Values estimated by a neural network for materials that may not exist.

formula	symmetry	case	method	remark	result
Au(001)/Y$_2$Si$_2$O$_7$(110) (thortveitite structure)	-	-	ML-r2SCAN+rVV10 with HSE06 band edges	-	electron barrier height 3.2 eV
fcc Rh(111) on a tetragonal PrOCl(001) substrate	-	-	ML-r2SCAN+rVV10	this method failed a lab check	work of separation per unit area 0.7 J m-2
Na3OI	Pnma	(012) surface	ML-r2SCAN meta-GGA	-	E$_{vac}$ − E$_{VBM}$ 3.6 eV
orthorhombic PdSi(101) on a rhombohedral NaYS$_2$(0001) substrate	-	-	ML-r2SCAN+rVV10	this method failed a lab check	work of separation per unit area 0.5 J m-2
LiBa3SrSiS4	I-4	neutral S vacancy, S-rich	ML-r2SCAN meta-GGA	-	formation enthalpy 5.0 eV
Rb$_7$CaSbTe$_3$	Immm, No. 71	-	ML-r2SCAN meta-GGA	-	G 6 GPa
Pb$_3$Sc$_3$Ge$_2$SbO$_{14}$	P321, No. 150	Pb vacancy (Vac$_{\mathrm{Pb}}$) diffusion, ion charge: 2, path: the easiest	ML-HSE06 on a learned potential's paths	-	diffusion barrier 1.7 eV
cubic ZrC(100) on a TiSi$_2$(111) [Fddd] substrate	-	-	ML-r2SCAN+rVV10	this method failed a lab check	work of separation per unit area 2.0 J m-2
AuAs bilayer	-	-	ML-r2SCAN+rVV10	this method failed a lab check	separation energy per unit area 0.44 J m-2
KFe$_4$Sn$_6$Sb$_6$	Cmme, No. 67	-	ML-r2SCAN meta-GGA	-	plasma frequency 1.8 eV
CaTiO$_3$/BaTiO$_3$ heterostructure, coherently strained to (001)-oriented K$_{0.5}$Na$_{0.5}$Ta$_{0.5}$Nb$_{0.5}$O$_3$	-	-	an ML model of a dielectric-dependent hybrid + spin-orbit coupling	this method failed a lab check	valence band offset of CaTiO$_3$ with respect to BaTiO$_3$ -0.2 eV
Rh(001) on SnO2(110) (rutile structure)	-	-	ML-r2SCAN+rVV10 with HSE06 band edges	-	electron barrier height 0.1 eV